Approximate values from a learned model for real and hypothetical materials:

ML-r²SCAN+rVV10 run on 2L-CdCl₂(H₂O)₂ (remark: this method failed a lab check) finished: work of separation = 0.408 J/m²
ML-r²SCAN+rVV10 run on bilayer SnSe (remark: this method failed a lab check) finished: work of separation = 0.494 J/m²
ML-r²SCAN+rVV10 run on 2L-AlGeSe₃ (remark: this method failed a lab check) finished: work of separation = 0.249 J/m²
ML-r²SCAN+rVV10 run on 2L-CrGeTe₃ (remark: this method failed a lab check) finished: work of separation = 0.286 J/m²
ML-r²SCAN+rVV10 run on 2L-BiSbS₃ (remark: this method failed a lab check) finished: work of separation = 0.276 J/m²
ML-r²SCAN+rVV10 run on 2L-HfZrS₄ (remark: this method failed a lab check) finished: work of separation = 0.274 J/m²
ML-r²SCAN+rVV10 run on 2L-MoCoTeO₆ (remark: this method failed a lab check) finished: work of separation = 0.543 J/m²
ML-r²SCAN+rVV10 run on 2L-CrAg₂Se₄ (remark: this method failed a lab check) finished: work of separation = 0.347 J/m²
ML-r²SCAN+rVV10 run on 2L-CrSe (remark: this method failed a lab check) finished: work of separation = 0.410 J/m²
ML-r²SCAN+rVV10 run on 2L-LuAgP₂S₆ (remark: this method failed a lab check) finished: work of separation = 0.244 J/m²
ML-r²SCAN+rVV10 run on 2L-NbOCl₂ (remark: this method failed a lab check) finished: work of separation = 0.218 J/m²
ML-r²SCAN+rVV10 run on 2L-LuBiTe₃ (remark: this method failed a lab check) finished: work of separation = 0.283 J/m²